Neural-network predictions for real and hypothetical materials (not simulated directly):

Mg7Nb2O16PSb (No. 24), 300 K by ML-DFT (r2SCAN) => lattice thermal conductivity 4 W/(m K)
Rb3NaMgCl6 (C2/m) by ML-r2SCAN+rVV10 => estimated least direct gap 5.6 eV
AlLu5Se9 (No. 2) by ML-r2SCAN shifted to the HSE06 gap => onset of direct absorption at 1 per μm 2.9 eV
C18H26F12LiSe2P2S2 (No. 2) by ML-r2SCAN+rVV10 shifted to the HSE06 gap => birefringence at long wavelengths 0.4